Surrogate-model predictions

With surrogate HSE06, we obtain for the C-Be pair (CO–BeIn) in c-In₂O₃ (remark: shallow levels aren't counted) a transition level (+5/+3) above Ev of 1.94 eV.
With surrogate HSE06, we obtain for the Li-Al pair (Liᵢ–Al(Si)) in Si₂N₂O in No. 36 an E_bind ((Al(Si)-Liᵢ) (q = -2) from Al(Si) (q = -1) + Liᵢ (q = -1), positive if bound) of -0.31 eV.
With surrogate HSE06, we obtain for Na on Si's site next to Zr on Si's site in β-Si3N4 in P63/m (remark: shallow levels aren't counted) an acceptor ionization energy (0/-1) of 0.9 eV.
With surrogate r²SCAN, we obtain for Cr interstitial migration in rhombohedral AlLaO₃ (+6 charge state) a migration barrier of 3.11 eV.
Calculations on the Mn-Ge pair (Mnᵢ–Ge(Cu)) in Cu₂O in No. 224 with ML-estimated HSE06 (remark: shallow levels aren't counted) yield a donor level (+1/0) above Ev of 1.36 eV.
Calculations on the Y-Ga pair (YMo–GaMo) in 2H-MoS₂ with surrogate HSE06 (remark: shallow levels aren't counted) yield a double acceptor level (-1/-2) above Ev of 0.58 eV.
Calculations on the Na-Pd pair (Naᵢ–Pd(Si)) in Si-I with estimated HSE06 (remark: shallow levels aren't counted) yield an acceptor ionization energy (0/-1) of 0.94 eV.
With surrogate HSE06, we obtain for C on B's site next to In on B's site in h-BN in P63/mmc (remark: shallow levels aren't counted) an acceptor level (0/-1) below Ec of 0.94 eV.
Calculations on the Na-F pair (NaHf–FO) in zircon-type HfSiO₄ with estimated HSE06 yield an E_bind (neutral pair from neutral constituents, positive if bound) of 6.7 eV.
With estimated HSE06, we obtain for the Sn-Ag pair (SnGa–AgGa) in beta-Ga₂O₃ in No. 12 (remark: shallow levels aren't counted) a donor level (+1/0) above Ev of 1.16 eV.
Calculations on the Hf-Al pair (Hfᵢ–Al(Hf)) in monoclinic HfO₂ in No. 14 with ML-HSE06 yield an E_bind ((Al(Hf)-Hfᵢ) (q = +1) from Al(Hf) (q = -1) + Hfᵢ (q = +2), positive if bound) of 1.73 eV.
Calculations on the N-Hf pair (Nᵢ–Hf(Ga)) in α-GaN with ML-HSE06 yield an E_bind ((Hf(Ga)-Nᵢ) (q = 0) from Hf(Ga) (q = +1) + Nᵢ (q = -1), positive if bound) of 1.47 eV.